To the reader: each result here is what a machine-learned model estimates the named functional would give, not a calculation or measurement. Some random noise has been added.

Estimated complex binding energy (neutral defects, energy released on pairing) for interstitial Na next to interstitial Ta in diamond-cubic Ge (Fd-3m) (ML-predicted DFT-HSE06): 0.83 eV.
Within the ML-predicted DFT-HSE06 approximation, the binding energy of the complex (neutral pair from neutral constituents, energy released on pairing) for a pair made of the S interstitial and N on a lattice site in Si-I takes the value about 2.5 eV.
For a vacancy of B next to Mg on B's site in BN (F-43m), the complex binding energy for neutral defects (positive if bound) at the ML-predicted DFT-HSE06 level of theory is 1.77 eV.
System: the osmium(0001)/B-terminated scandium diboride (0001) boundary decorated with 2/3 ML of Al (remark: this method has passed no lab check, and failed one on pairs that react); functional: ML-predicted r2SCAN+rVV10; relaxed separation work: about 4.4 J/m2.
Q: What is the ML-predicted DFT-HSE06 complex binding energy for neutral defects (positive means attraction) for an interstitial Cu atom neighboring a substitutional Cl impurity in silicon (Si)? A: about 1.68 eV.
For a single Cl interstitial at the interface that SiGe(001) forms with dimolybdenum carbide (remark: an idealized interface), ML-predicted DFT-r2SCAN gives the segregation energy as -2.9 eV.
ML-predicted DFT-HSE06 pair binding strength (energy by which the neutral pair lies below its separate neutral constituents) for an adsorbed W atom adjacent to a single Au adatom in 1L tungsten disulfide: 1.35 eV.
If ML-predicted DFT-HSE06 is used for P occupying one Te site directly beside an added Ni atom on top of the layer in 1L molybdenum ditelluride, the resulting binding energy (neutral pair relative to its separate neutral parts, positive if bound) is 1.1 eV.
